The following values are all machine-learning estimates of the named functional's results, rather than calculations or measurements. Some random noise has been added.

Checked the estimated DFT-r2SCAN segregation energy for the oxygen interstitial located at the Si(110)/YGe boundary (remark: an idealized interface) and got -1.29 eV.
Density functional theory with estimated DFT-r2SCAN puts the interfacial segregation energy (energy at the preferred interface site, taking the semiconductor interior as zero) for interstitial tantalum at the interface that Ge(111) forms with TaGe$_{2}$ (remark: an idealized interface) at -3.66 eV.
For the Te_Ge substitutional defect where Hf$_{5}$Si$_{3}$ meets Ge(100) (remark: an idealized interface), estimated DFT-r2SCAN gives the dopant segregation energy as -2.7 eV.
Going by estimated DFT-r2SCAN, the dopant segregation energy for a substitutional tin atom at the interface of Si(100) with an overlayer of amorphous Y$_{0.8}$Sr$_{0.2}$O$_{1.4}$ (remark: an idealized interface; a learned potential made the glass) should be -0.1 eV.
Applied to interstitial chromium located at the Si(100)/Pt$_{3}$Sn boundary (remark: an idealized interface), estimated DFT-r2SCAN gives the energy of segregation (dopant at the optimal interface site minus dopant in the semiconductor) as -1.91 eV.
Within the estimated DFT-r2SCAN approximation, the segregation energy per atom (most stable interface position minus a position inside the semiconductor) for gold at an interstitial site placed at the TaSi$_{2}$-on-Ge(110) interface (remark: an idealized interface) takes the value -2.6 eV.
The estimated DFT-r2SCAN prediction for the segregation energy (negative when the best interface site is more stable than a site inside the semiconductor) of the Ag$_{3}$Sn/Si(100) interface with interstitial scandium (remark: an idealized interface) is -1.9 eV.
Next is the Zr$_{3}$In/Si(100) heterointerface hosting the phosphorus-on-Si substitution (remark: an idealized interface), where estimated DFT-r2SCAN puts the interfacial segregation energy (energy at the preferred interface site, taking the semiconductor interior as zero) at -0.9 eV.
According to estimated DFT-r2SCAN, the interfacial segregation energy for the ZrSi$_{2}$/SiGe(100) interface with an extra cobalt atom between lattice sites (remark: an idealized interface) equals -3.3 eV.
The interfacial segregation energy (energy at the preferred interface site, taking the semiconductor interior as zero) obtained with estimated DFT-r2SCAN for aluminum occupying one Ge site at the interface between Ni$_{3}$Ge (Cu3Au type) and Ge(100) (remark: an idealized interface) is -0.98 eV.
The estimated DFT-r2SCAN data give the solute segregation energy (energy with the dopant at its preferred interface site less that with it in the semiconductor) for an extra zirconium atom between lattice sites at the Nb/Ge(111) interface (remark: an idealized interface) as -3.51 eV.
The interfacial segregation energy for one tungsten atom in an interstitial position sitting between the Gd$_{3}$Si$_{5}$ (AlB2 type with ordered vacancies) film and the Si(110) surface (remark: an idealized interface), according to estimated DFT-r2SCAN, is -3.3 eV.
Q: What is the estimated DFT-r2SCAN segregation energy (best interface site versus semiconductor bulk, negative values favour pile-up) for the Ti_i defect at the interface between Ni$_{2}$Ge and Ge(110) (remark: an idealized interface)? A: -2.9 eV.
When interstitial platinum at the interface of TaB$_{2}$ on Si(100) (remark: an idealized interface) is treated with estimated DFT-r2SCAN, the interface segregation energy (lowest-energy interface site minus semiconductor bulk site) is -2.1 eV.
